Neural-network predictions for known or invented materials

1. NiRh3Ti4 in P4/mmm: ML-DFT (r2SCAN) plasma energy 4.44 eV
2. Ta2Ru3Cd2 in I4/mmm: ML-r²SCAN, from the Fermi surface average plasma frequency 2.99 eV
3. H5La4P2Pd17Rh2 in C2/m: ML-DFT (r2SCAN) plasma energy 2.55 eV
4. BaIn2Zn2 in P4/nmm: ML-DFT (r2SCAN) plasma energy 5.17 eV